Estimated by a model fitted to DFT

compound; symmetry; case; theory; result
monoclinic ZrO2; -; one Cr atom in an interstitial position and substitutional Re on the Zr site side by side; estimated HSE06; binding energy of the complex formed via Re_Zr(+3) + Cr_i(+2) → Re_Zr–Cr_i(+5) -0.81 eV
4H-SiC; P63mc; first-neighbour pair formed by one F atom in an interstitial position and an empty C lattice site; ML-predicted HSE06; E_B (neutral) 4.31 eV
wurtzite AlN; -; N_i interstitial beside Lu replacing an Al atom; ML-estimated HSE06; complex binding energy for total charge 0 0.54 eV
bixbyite In2O3; -; Si on the In site beside Be on the In site; ML-HSE06; binding energy associated with Be_In(-1) + Si_In(+1) → Be_In–Si_In(0) 0.64 eV
o-HfO2; Pca21; Lu_Hf-P_Hf pair; estimated HSE06; binding energy of the pair in charge state -4 -0.14 eV
diamond cubic Si; Fd-3m; Co at an interstitial site and an extra Cr atom between lattice sites side by side; ML-estimated HSE06; binding energy associated with Co_i(0) + Cr_i(+1) → Co_i–Cr_i(+1) 0.58 eV
CuAu-I ordered InGaAs2; P-4m2; single Hf atom replacing In in the first coordination shell of an interstitial Ni atom, an ordered alloy; ML-predicted HSE06; binding energy for Hf_In(+1) + Ni_i(0) → Hf_In–Ni_i(+1) 0.12 eV
wurtzite GaN; -; Mn at a site normally held by Ga adjacent to Y on the Ga sublattice; estimated HSE06; E_B (neutral) 0.24 eV
zinc-blende InP; -; Zr substituting for In adjacent to the As_P substitutional defect; ML-estimated HSE06; defect-pair binding energy for As_P(0) + Zr_In(+1) → As_P–Zr_In(+1) 0.01 eV
HfZrO4; Pc; Ga_Hf substitutional defect as a nearest neighbour of the Na_Hf substitutional defect, an ordered alloy; ML-HSE06; E_B (neutral) 1.12 eV
zinc-blende GaAs; -; Na_Ga-V_Ga pair; surrogate HSE06; equilibrium binding energy at mid-gap 0.18 eV
InGaZnO4; P2/m; Ca atom occupying a Zn site next to Ta in place of one Zn atom, an ordered alloy; estimated HSE06; binding energy at E_F = mid-gap 0.16 eV
low quartz (SiO2); -; potassium in place of one silicon atom paired with magnesium substituting for silicon; surrogate HSE06; energy released by the reaction K_Si(-3) + Mg_Si(-2) → K_Si–Mg_Si(-5) -2.47 eV
germanium; -; nearest-neighbor pair of Fe in place of one Ge atom and substitutional Bi on the Ge sublattice; ML-HSE06; energy released by the reaction Bi_Ge(+1) + Fe_Ge(0) → Bi_Ge–Fe_Ge(+1) 0.22 eV